monoclinic Br3 Li1 Sr1 in No. 15; ML-HSE06 hybrid DFT; estimated energy gap 5.73 eV